Surrogate-model predictions for real and hypothetical materials.

- Y3Ni7Si4 in C2/m: ML-r²SCAN estimated VBM–CBM gap 0.00 eV
- amorphous As55Ti25Mo20 oxynitride with 30% N: ML-r²SCAN (remark: a learned potential made the glass) per-atom formation energy -1.73 eV atom⁻¹